Estimated by a model fitted to DFT

ML-r2SCAN+rVV10 run on Pm-3m MgPd(100) on R-3m GeSb2Te4(0001) (remark: this method failed a lab check: work of separation) finished: work of separation = 1.34 J/m²
ML-r2SCAN+rVV10 run on Fm-3m HoS(100) on P2/c ScTaO4(110) (remark: this method failed a lab check: work of separation) finished: work of separation = 1.22 J/m²